* Zn2CO4(100) surface [#227]: ML-r²SCAN ionization energy 6.51 eV
* Dy2MgS4(001) surface [#119]: ML-r²SCAN+rVV10 (remark: 4f levels left out) ionization energy 6.16 eV
* CuPb2AsS4(110) surface [#31]: ML-r²SCAN ionization energy 5.00 eV
* gallium monophosphide (GaP) [#186], (10-10) slab: ML-r²SCAN ionization energy 5.42 eV
* Ba2RaLi3Bi3Mo3O18(100) surface [#12]: ML-r²SCAN ionization energy 6.05 eV
* Be9BO9N(110) surface [#8]: ML-r²SCAN ionization energy 6.20 eV
* SmRhSe3 [Pnma], (101) surface: ML-r²SCAN (remark: 4f levels left out) ionization energy 5.21 eV
* Cu2SnS2(001) surface [#6]: ML-r²SCAN+rVV10 ionization energy 4.53 eV
* Ni3MoO6(21-34) surface [#148]: ML-r²SCAN+rVV10 ionization energy 5.78 eV
* InGaTe2(101) surface [#62]: ML-r²SCAN+rVV10 ionization energy 4.98 eV
* Na4Fe2O5 [P21/c], (001) surface: ML-r²SCAN ionization energy 3.49 eV
* K4Au2BiAs [Amm2], (013) surface: ML-r²SCAN+rVV10 ionization energy 2.56 eV
* BaCaSc4O8(010) surface [#26]: ML-r²SCAN ionization energy 5.26 eV
* Cs2NiTe2(201) surface [#55]: ML-r²SCAN+rVV10 ionization energy 2.99 eV
* Ni(OH)F(010) surface [#62]: ML-r²SCAN ionization energy 5.04 eV
* SrThSb2(0001) surface [#166]: ML-r²SCAN ionization energy 2.25 eV